Estimates, from a fitted model

For each compound: ML-estimated electron affinity E_A [eV]; ML-estimated energy gap [electronvolts]
InH5CI3N2 3.64 2.10
CH6NGeBr3 3.25 2.85
BaTeTi2Se4 4.17 0.37
Sr3In2As4 3.05 0.81
Li0.5Zn0.5Ge1.93Ga0.07N3 [Cmc2_1] 3.64 3.46
H5PbGe2SBrN6 3.63 2.65
Sr2TcO4 2.02 1.37
LiTcBr4Cl 4.87 1.45
NaP13 3.75 1.64
Zn0.17Sn1.83N2 4.29 1.47
GaO [I4/mmm] 3.36 3.29
Nd0.25La0.75P 3.43 0.47
RhBr3 5.13 1.50
Cs3P 0.57 1.05
ErI3O6 3.65 2.63
Na3CuAsS4 2.49 2.09
Tl2S3 3.64 1.67
CH5N2AlI3 2.99 2.92
SnH6NCl3O 2.80 3.80
BaSrAlGeN 1.83 0.55
CdHgBr4 4.45 3.49
V2Cl4O15 4.49 3.68
Rb3Sb2Cl13 4.39 3.27
Sn0.648V0.162Se2 4.76 1.00
CH5N2GeBr3 3.46 2.98
K8Hf3Cd3H2S14 2.37 3.00
Mn0.3Sn1.7N2 3.65 1.06
Cs2LiN 1.40 1.20